Surrogate-model predictions for materials that may not exist.

Calculations on the tungsten carbide (10-10) (P-6m2)/platinum disulfide (0001) (P-3m1) interface, coincidence cell 2 with ML-r²SCAN+rVV10 with HSE06 band edges (remark: this method failed a lab check) yield a φBn of 0.68 eV. With ML-r²SCAN+rVV10 with HSE06 band edges, we obtain for the gold(111) (Fm-3m)/Al2Ge2O7(11-1) (C2/c) interface (remark: this method failed a lab check) a φBn of 1.83 eV. Calculations on the Cu6Sn5(100) (C2/c)/lanthanum lutetium oxide (100) (Pnma) interface with ML-r²SCAN+rVV10 with HSE06 band edges (remark: this method failed a lab check) yield a φBn of 3.18 eV. Calculations on the ruthenium dioxide (101) (P4_2/mnm)/zinc telluride (110) (F-43m) interface, coincidence cell 3 with ML-r²SCAN+rVV10 with HSE06 band edges (remark: this method failed a lab check) yield a φBn of 1.52 eV. With ML-r²SCAN+rVV10 with HSE06 band edges, we obtain for the platinum(110) (Fm-3m)/SrAgP(0001) (P6_3/mmc) interface (remark: this method failed a lab check) a φBn of 0.99 eV. Calculations on the indium(001) (I4/mmm)/carbon(111) (Fd-3m) interface with ML-r²SCAN+rVV10 with HSE06 band edges (remark: this method failed a lab check) yield a φBn of 4.14 eV. With ML-r²SCAN+rVV10 with HSE06 band edges, we obtain for the titanium carbide (100) (Fm-3m)/sodium pentasulfide (011) (Pnma) interface (remark: this method failed a lab check) a φBn of 1.77 eV. With ML-r²SCAN+rVV10 with HSE06 band edges, we obtain for the tantalum trisulfide (10-2) (P2_1/m)/barium ditelluride (112) (I4/mcm) interface (remark: this method failed a lab check) a φBn of 1.11 eV. Calculations on P63mc MoN(10-10) on P21/m TiS3(001) with ML-r²SCAN+rVV10 with HSE06 band edges (remark: this method failed a lab check) yield a φBn of 0.18 eV. With ML-r²SCAN+rVV10 with HSE06 band edges, we obtain for the palladium monogermanide (011) (Pnma)/Sr3GaN3(0001) (P6_3/m) interface (remark: this method failed a lab check) a φBn of -0.37 eV. Calculations on P-6m2 WC(10-10) on R-3m LaCuO2(01-12), fit 2 with ML-r²SCAN+rVV10 with HSE06 band edges (remark: this method failed a lab check) yield a φBn of 2.28 eV. With ML-r²SCAN+rVV10 with HSE06 band edges, we obtain for P63/mmc Mg(10-10) on Imma SiB3(010) (remark: this method failed a lab check) a φBn of 0.65 eV. Calculations on the tantalum carbide (100) (Fm-3m)/thallium indium diselenide (110) (I4/mcm) interface with ML-r²SCAN+rVV10 with HSE06 band edges (remark: this method failed a lab check) yield a φBn of -0.08 eV. Calculations on the NdCd(110) (Pm-3m)/boron nitride (100) (F-43m) interface with ML-r²SCAN+rVV10 with HSE06 band edges (remark: this method failed a lab check; 4f levels left out) yield a φBn of 3.02 eV. With ML-r²SCAN+rVV10 with HSE06 band edges, we obtain for the niobium triselenide (001) (P2_1/m)/cadmium selenide (100) (F-43m) interface, coincidence cell 3 (remark: this method failed a lab check) a φBn of 0.54 eV. Calculations on Fm-3m Al(111) on R-3m KLaS2(10-14) with ML-r²SCAN+rVV10 with HSE06 band edges (remark: this method failed a lab check) yield a φBn of 0.88 eV. With ML-r²SCAN+rVV10 with HSE06 band edges, we obtain for the neodymium monosulfide (100) (Fm-3m)/Sm2O2Se(01-11) (P-3m1) interface (remark: this method failed a lab check; 4f levels left out) a φBn of 0.44 eV. Calculations on the TmIn3(100) (Pm-3m)/manganese(II) fluoride (100) (P4_2/mnm) interface with ML-r²SCAN+rVV10 with HSE06 band edges (remark: this method failed a lab check; 4f levels left out) yield a φBn of 1.66 eV. With ML-r²SCAN+rVV10 with HSE06 band edges, we obtain for Im-3m Mo(111) on P-3m1 MgBr2(0001) (remark: this method failed a lab check) a φBn of 0.61 eV. With ML-r²SCAN+rVV10 with HSE06 band edges, we obtain for the Ni2In3(01-11) (P-3m1)/platinum dioxide (110) (Pnnm) interface (remark: this method failed a lab check) a φBn of 0.93 eV. Calculations on the gold(111) (Fm-3m)/lithium peroxide (0001) (P6_3/mmc) interface with ML-r²SCAN+rVV10 with HSE06 band edges (remark: this method failed a lab check) yield a φBn of 3.33 eV. Calculations on Fm-3m Au(110) on I-42d CuGaSe2(110) with ML-r²SCAN+rVV10 with HSE06 band edges (remark: this method failed a lab check) yield a φBn of 0.66 eV. With ML-r²SCAN+rVV10 with HSE06 band edges, we obtain for Fm-3m Cu(100) on P63mc MgTe(10-10) (remark: this method failed a lab check) a φBn of 1.49 eV. Calculations on R-3m Ti5Al2C3(0001) on P4/mbm KAlF4(001) with ML-r²SCAN+rVV10 with HSE06 band edges (remark: this method failed a lab check) yield a φBn of 5.32 eV. With ML-r²SCAN+rVV10 with HSE06 band edges, we obtain for the yttrium monoselenide (100) (Fm-3m)/zinc oxide (11-20) (P6_3mc) interface (remark: this method failed a lab check) a φBn of -0.19 eV. With ML-r²SCAN+rVV10 with HSE06 band edges, we obtain for the TiW(111) (Fd-3m) [bcc (111)]/germanium monosulfide (100) (Pnma) interface (remark: this method failed a lab check) a φBn of 0.62 eV. Calculations on the SrPd2(100) (Fd-3m)/carbon(110) (Fd-3m) interface, coincidence cell 2 with ML-r²SCAN+rVV10 with HSE06 band edges (remark: this method failed a lab check) yield a φBn of 3.99 eV. With ML-r²SCAN+rVV10 with HSE06 band edges, we obtain for the dimolybdenum carbide (101) (Pbcn)/Ba2OTe(001) (P4/nmm) interface (remark: this method failed a lab check) a φBn of 0.21 eV. With ML-r²SCAN+rVV10 with HSE06 band edges, we obtain for I4/mmm WSi2(001) on P63mc CdS(11-20) (remark: this method failed a lab check) a φBn of 0.13 eV. With ML-r²SCAN+rVV10 with HSE06 band edges, we obtain for Pm-3m NdCd(100) on C2/c NdB3O6(10-1) (remark: this method failed a lab check; 4f levels left out) a φBn of 2.07 eV. Calculations on the Mn3Ga(112) (I4/mmm)/iron diarsenide (010) (Pnnm) interface with ML-r²SCAN+rVV10 with HSE06 band edges (remark: this method failed a lab check) yield a φBn of 0.33 eV. With ML-r²SCAN+rVV10 with HSE06 band edges, we obtain for the Ti3B4(001) (Immm)/cadmium sulfide (10-10) (P6_3mc) interface (remark: this method failed a lab check) a φBn of 0.04 eV.